Values estimated by a neural network

crystal, symmetry, system, method, remark, result
zirconium tantalum aluminum carbide (Zr12TaAl6C6), "Pnma, no. 62", -, ML-DFT-r2SCAN, -, E_coh with spin-orbit coupling 6.42 eV per atom
SiTe3O8, "Ia-3, no. 206", Mn replacing Te (Mn_Te), ML-DFT-HSE06, further charges may be stable, (0/-) level's depth below the conduction band minimum 3.10 eV
CdGePd2PbS7, P1, at 300 K, ML-DFT-r2SCAN, -, median phonon mean free path for heat conduction 21.2 nm
cobalt nickel phosphide (CoNi3P3), "Cmcm, no. 63", -, ML-r²SCAN+rVV10, -, unsigned degree of spin polarisation at E_F 1.7 %
Pd5NiZn6 intermetallic, "Cmmm, no. 65", -, ML-DFT-r2SCAN, -, Im ε_inter at ħω = 0.5 eV 27.6
strontium copper vanadium oxide (SrCu2V2O8), "I-42d, no. 122", at 300 K, ML-DFT-r2SCAN, -, median phonon mean free path for heat conduction 12.5 nm
potassium rubidium chromium fluoride (KRbCrF8), "P21/c, no. 14", -, ML-DFT-r2SCAN, -, "E_g (r2SCAN, no SOC) 1.02 eV"
molybdenum silicide (MoSi8), "I4/mmm, no. 139", -, ML-DFT-r2SCAN, -, E_coh 4.58 eV per atom